Learned estimates of DFT results for known or invented materials (not calculations).

tetragonal Ca1 Cr2 O4 [#139]
functional: ML-r2SCAN+rVV10
remark: without LO-TO splitting
highest-frequency Γ mode without LO–TO splitting: 706 cm⁻¹